Machine-learning estimates, not calculations

crystal	theory	remark	result
Fm-3m ThN(100) on Fm-3m K2Se(110)	ML-predicted r²SCAN+rVV10	this method failed a lab check: work of separation	ideal work of separation (W_sep) 0.7 J m⁻²
Li(110)/B-terminated TaB2(0001)	ML-predicted r²SCAN+rVV10	this method has passed no lab check, and failed one on pairs that react	separation work 3.5 J m⁻²
tetragonal HfH2(101) on top of tetragonal TaAs(001)	ML-predicted r²SCAN+rVV10	-	ideal work of separation (W_sep) 3.4 J m⁻²
R-3m TlBiS2(01-12) on Pnma YCuS2(100)	ML-predicted r²SCAN+rVV10	-	ideal work of separation (W_sep) 0.6 J m⁻²
cubic PbTe(110) on top of monoclinic TiS3(10-1)	ML-predicted r²SCAN+rVV10	-	ideal work of separation (W_sep) 0.4 J m⁻²
hexagonal MoN(11-20) on top of cubic SrPd2(111)	ML-predicted r²SCAN+rVV10	-	ideal work of separation (W_sep) 2.5 J m⁻²
hexagonal Re(0001) on top of cubic Mo3Ga(110)	ML-predicted r²SCAN+rVV10	-	ideal work of separation (W_sep) 5.2 J m⁻²
orthorhombic GeSe(001) on top of cubic AlP(110)	ML-predicted r²SCAN+rVV10	-	ideal work of separation (W_sep) 0.7 J m⁻²